Estimated by a model fitted to DFT

At the ML-r²SCAN+rVV10 level, Ni<sub>2</sub>B(101) [I4/mcm]/ScNi<sub>2</sub>(100) [Fd-3m] shows a work of separation of 4.05 J/m².
According to ML-r²SCAN+rVV10, As<sub>2</sub>S<sub>3</sub>(010) [P2<sub>1</sub>/c]/BiOI(001) [P4/nmm] has a work of separation of 0.21 J/m².
According to ML-r²SCAN+rVV10, MgSc<sub>2</sub>S<sub>4</sub>(110) [Fd-3m]/LaAlO<sub>3</sub>(10-14) [R-3c] has a work of separation of 1.55 J/m².
At the ML-r²SCAN+rVV10 level, I4/m Ti5Te4(110) on R-3m NaHoS2(10-14) (remark: this method failed a lab check: work of separation) shows a work of separation of 0.49 J/m².
At the ML-r²SCAN+rVV10 level, TaAs<sub>2</sub>(20-1) [C2/m]/HfRu(111) [Pm-3m] shows a work of separation of 3.46 J/m².
At the ML-r²SCAN+rVV10 level, YB<sub>2</sub>(10−11) with a Sr(001) overlayer (remark: this method has passed no lab check, and failed one on pairs that react) shows a work of separation of 1.3 J/m².
At the ML-r²SCAN+rVV10 level, NdTe(100) [Fm-3m]/Ti<sub>2</sub>GaN(10-11) [P6<sub>3</sub>/mmc] shows a work of separation of 1.49 J/m².
According to ML-r²SCAN+rVV10, I-42d CuGaTe2(110) on Fm-3m KCl(100) has a work of separation of 0.2 J/m².